Values estimated by a neural network for known or invented materials (not simulated directly).

NaAg23(PO4)8 (I-4) by ML-r2SCAN meta-GGA (remark: without LO-TO splitting) => highest-frequency Γ mode without LO–TO splitting 1038 cm-1
Eu3Sc2O7 (Cmc21) by ML-r2SCAN meta-GGA (remark: without LO-TO splitting) => highest-frequency Γ mode without LO–TO splitting 631 cm-1
SrCr2Si3Ni2O12 (C222) by ML-r2SCAN+U (remark: without LO-TO splitting) => highest-frequency Γ mode without LO–TO splitting 1031 cm-1
Sr4GeSiB4O14 (P-4) by ML-r2SCAN meta-GGA (remark: without LO-TO splitting) => highest-frequency Γ mode without LO–TO splitting 1205 cm-1
HfSi2O6 (C2/c) by ML-r2SCAN meta-GGA (remark: without LO-TO splitting) => highest-frequency Γ mode without LO–TO splitting 1113 cm-1
Sn3(AsO4)2 (P21/c) by ML-r2SCAN meta-GGA (remark: without LO-TO splitting) => highest-frequency Γ mode without LO–TO splitting 877 cm-1
ordered Mg0.5Hg0.5S (Pmc21) by ML-HSE06 hybrid DFT (remark: without LO-TO splitting) => highest-frequency Γ mode without LO–TO splitting 355 cm-1
Pr3MnO7 (praseodymium manganese oxide) (I-42m) by ML-r2SCAN meta-GGA (remark: without LO-TO splitting) => highest-frequency Γ mode without LO–TO splitting 750 cm-1
Na2Li4Ge3Rh6S18 (P-1) by ML-r2SCAN meta-GGA (remark: without LO-TO splitting) => highest-frequency Γ mode without LO–TO splitting 428 cm-1
KLiCe2S4O16 (P1) by ML-r2SCAN+U (remark: without LO-TO splitting) => highest-frequency Γ mode without LO–TO splitting 1248 cm-1
Ni2W(CN)8 (I4/mcm) by ML-r2SCAN meta-GGA (remark: without LO-TO splitting) => highest-frequency Γ mode without LO–TO splitting 2244 cm-1
MgCd2Te3 (magnesium cadmium telluride) (P42/mnm) by ML-r2SCAN+rVV10 (remark: without LO-TO splitting) => highest-frequency Γ mode without LO–TO splitting 267 cm-1
CsB3H8 (Cmcm) by ML-r2SCAN meta-GGA (remark: without LO-TO splitting) => highest-frequency Γ mode without LO–TO splitting 2562 cm-1
Sr2PtAlO6 (P-1) by ML-r2SCAN meta-GGA (remark: without LO-TO splitting) => highest-frequency Γ mode without LO–TO splitting 789 cm-1
Zr3Pd4Sb4 (zirconium palladium antimonide) (I-42m) by ML-r2SCAN meta-GGA (remark: without LO-TO splitting) => highest-frequency Γ mode without LO–TO splitting 215 cm-1
Ta2Te2O11 (R-3m) by ML-r2SCAN+D4 (remark: without LO-TO splitting) => highest-frequency Γ mode without LO–TO splitting 947 cm-1